Task: estimate the ML-hybrid DFT (HSE06) result for the zinc self-interstitial (Zn$_{i}$) in BaZn$_{2}$As$_{2}$ (#163) (remark: further charges may be stable).
Answer: transition level above valence band (+1/0) 0.53 eV

Q: What does ML-r2SCAN+rVV10 with HSE06 band edges give for neodymium substituting for tellurium (Nd$_{Te}$) in Y$_{3}$InTe$_{6}$ (#141) (remark: further charges may be stable; 4f levels left out)?
A: The transition level above valence band (+1/0) is 0.88 eV.